Estimated by a model fitted to DFT

{"formula": "InGaZnO4", "sg": "P2/m", "case": "Ca on In's site next to Sn on Ga's site, an ordered alloy", "xc": "surrogate HSE", "binding energy for Fermi energy at the valence band edge (positive = bound) [eV]": -0.08}
{"formula": "4H-SiC", "case": "Ni–Si defect pair (Ni_i–Si_C)", "xc": "ML-HSE", "binding energy for neutral defects (positive = bound) [eV]": 0.56}
{"formula": "zinc-blende GaP", "sg": "F-43m", "case": "Hf on Ga's site next to interstitial C", "xc": "ML-predicted HSE", "remark": "shallow levels aren't counted", "charge-state transition level (0/1-) referenced to the VBM [eV]": 1.27}
{"formula": "monoclinic HfO2", "sg": "P21/c", "case": "interstitial Cu next to interstitial H", "xc": "ML-estimated HSE", "remark": "shallow levels aren't counted", "charge-state transition level (2+/0) referenced to the VBM [eV]": 3.64}